Approximate values from a learned model for possibly hypothetical materials

Q: What does ML-r2SCAN + spin-orbit coupling give for monoclinic SiSb2As2S6 in Pc, #7?
A: The spin splitting Δ_CB is 22.9 meV.

Task: estimate the ML-r2SCAN + spin-orbit coupling result for triclinic C8H8IN3S in P-1, #2.
Answer: spin splitting Δ_CB 0.0 meV

Task: estimate the ML-r2SCAN + spin-orbit coupling result for monoclinic C2H12I4HgN2O in P2_1/m, #11.
Answer: spin splitting Δ_CB 0.0 meV

Task: estimate the ML-r2SCAN + spin-orbit coupling result for triclinic C11H12O2 in P-1, #2.
Answer: spin splitting Δ_CB 0.0 meV

Task: estimate the ML-r2SCAN + spin-orbit coupling result for monoclinic Zn2Sb2Se7 in C2/m, #12.
Answer: spin splitting Δ_CB 0.0 meV

Task: estimate the ML-r2SCAN + spin-orbit coupling result for tetragonal Ag2CdI4 in I-42m, #121.
Answer: spin splitting Δ_CB 0.0 meV

Task: estimate the ML-r2SCAN + spin-orbit coupling result for cubic magnesium selenide (MgSe) in F-43m, #216.
Answer: spin splitting Δ_CB 0.0 meV

Q: What does ML-r2SCAN + spin-orbit coupling give for orthorhombic Cs3TaSe2Te2 in Fmm2, #42?
A: The spin splitting Δ_CB is 2.9 meV.